Surrogate-model predictions

| formula | symmetry | system | functional | remark | result |
|---|---|---|---|---|---|
| gallium arsenide GaAs | - | Si–Se complex (SiGa–SeAs) | surrogate DFT-HSE06 | - | complex binding energy for (Se_As-Si_Ga)^{×} formed from Se_As^{•} + Si_Ga^{•} + 2 e⁻ (positive if bound) -0.1 eV |
| alpha-quartz SiO2 | - | O–Al complex (O_i–Al_Si) | ML-predicted DFT-HSE06 | - | complex binding energy for (Al_Si-O_i)^{×} formed from Al_Si^{×} + O_i^{×} (positive if bound) 1.67 eV |
| α-quartz GeO2 | - | diffusion of interstitial I, singly negative | ML-DFT-r2SCAN | - | migration barrier 0.35 eV |
| monoclinic HfO2 | P21/c | Se on O's site next to interstitial Be | ML-DFT-HSE06 | - | complex binding energy for (Se_O-Be_i)′′ formed from Se_O^{×} + Be_i′′ (positive if bound) 0.67 eV |
| indium gallium zinc oxide InGaZnO4 | P2/m | Y–N complex (YIn–NO), an ordered alloy | surrogate DFT-HSE06 | - | complex binding energy for neutral defects (positive if bound) -0.18 eV |
| BN | F-43m | Be on B's site next to P on N's site | ML-predicted DFT-HSE06 | shallow levels aren't counted | triple donor level (+3/+2) above E_v 0.2 eV |
| cubic Y2O3 | - | Ge–C complex (GeY–CO) | estimated DFT-HSE06 | shallow levels aren't counted | transition level (+3/+1) above E_v 3.01 eV |
| zincblende ZnS | F-43m | vacancy–Se complex (VZn–SeS) | estimated DFT-HSE06 | - | complex binding energy for (Se_S-V_Zn)^{•} formed from Se_S^{•} + V_Zn^{×} (positive if bound) 1.1 eV |
| ZnO | P63mc | Ni migration by the interstitial mechanism, wurtzite, charge +1 | surrogate DFT-r2SCAN | - | migration barrier 0.43 eV |
| 4H-SiC | P63mc | O–In complex (O_i–In_Si) | ML-DFT-HSE06 | shallow levels aren't counted | transition level (-1/-3) above E_v 2.82 eV |
| Ge | - | Fe–Pt complex (Fe_i–Pt_Ge) | ML-predicted DFT-HSE06 | - | complex binding energy for (Pt_Ge-Fe_i)^{×} formed from Pt_Ge′ + Fe_i^{•} (positive if bound) 0.97 eV |
| gallium phosphide GaP | - | S–In complex (SP–InGa) | ML-DFT-HSE06 | - | complex binding energy for (In_Ga-S_P)^{•} formed from In_Ga^{×} + S_P^{•} (positive if bound) 0.1 eV |
| cadmium telluride CdTe | - | diffusion of interstitial P, singly positive | ML-DFT-r2SCAN | - | migration barrier 0.64 eV |
| 2H-MoS2 | P63/mmc | Ba on Mo's site next to N on S's site | ML-DFT-HSE06 | shallow levels aren't counted | triple acceptor level (-2/-3) above E_v 1.42 eV |
| C | Fd-3m | Cl–B complex (ClC–BC) | ML-estimated DFT-HSE06 | shallow levels aren't counted | donor level (+1/0) above E_v 3.35 eV |
| ZrO2 | P21/c | Sb migration by the interstitial mechanism, monoclinic, charge +3 | ML-estimated DFT-r2SCAN | - | migration barrier 2.49 eV |